Calculated results with some random noise added

Q: What does approximate DFT-HSE06 give for Cl on O's site next to a vacancy of O in α-Al2O3 in R-3c (remark: the host may rearrange around Cl_O–v_O(-1); the host may rearrange around Cl_O–v_O(-2); a lower state of Cl_O–v_O(-2) may be missing)?
A: The (-/2-) level relative to the valence band maximum is 7.87 eV.

Task: estimate the approximate DFT-HSE06 result for Sn on Hf's site next to Ta on Hf's site in monoclinic HfO2 in P21/c (remark: some electrons of Sn_Hf–Ta_Hf(-2) may be the host's own).
Answer: (-/2-) level relative to the valence band maximum 5.14 eV

Q: What does approximate DFT-HSE06 give for the complex formed by substitutional Mg on the Zr site and substitutional N on the O site (Mg_Zr–N_O) in baddeleyite (zirconium(IV) oxide)?
A: The E_bind for Fermi level at the conduction band minimum (energy released on pairing) is -0.75 eV.

Q: What does approximate DFT-HSE06 give for the complex formed by a Sn substitutional and a Te substitutional (Sn_Si–Te_Si) in elemental silicon-I?
A: The E_bind for neutral pair from neutral constituents (energy released on pairing) is 0.12 eV.

Task: estimate the approximate DFT-HSE06 result for the complex formed by substitutional La on the Hf site and substitutional Sr on the Hf site (La_Hf–Sr_Hf) in ordered Hf0.5Zr0.5O2 in Pc (an ordered alloy).
Answer: E_bind for La_Hf^0 + Sr_Hf^0 -> (La_Hf-Sr_Hf)^0 (energy released on pairing) 0.06 eV

Q: What does approximate DFT-HSE06 give for the complex formed by substitutional As on the N site and substitutional S on the N site (As_N–S_N) in wurtzite gallium mononitride in P63mc?
A: The (2+/+) level relative to the valence band maximum is 0.17 eV.

Task: estimate the approximate DFT-HSE06 result for the complex formed by substitutional Zn on the Ga site and a Ga vacancy defect (Zn_Ga–Vac_Ga) in zinc-blende gallium monophosphide (remark: Zn_Ga–v_Ga(-1) can rearrange into a lower defect; the host may rearrange around Zn_Ga–v_Ga(-1); the host may rearrange around Zn_Ga–v_Ga(-2); Zn_Ga–v_Ga can rearrange into a lower defect).
Answer: (-/2-) level relative to the valence band maximum 0.44 eV

Q: What does approximate DFT-HSE06 give for the complex formed by a C self-interstitial and interstitial H (C_i–H_i) in 4H-carborundum?
A: The (0/-) level's depth below the conduction band minimum is -0.06 eV.

Q: What does approximate DFT-HSE06 give for C on Si's site next to N on O's site in α-quartz SiO2 in P3221?
A: The (0/-) level's depth below the conduction band minimum is 4.13 eV.

Q: What does approximate DFT-r2SCAN give for Na_i diffusion in yttrium sesquioxide (Y2O3) in Ia-3 (bixbyite, singly positive)?
A: The energy barrier for three-dimensional migration is 0.75 eV.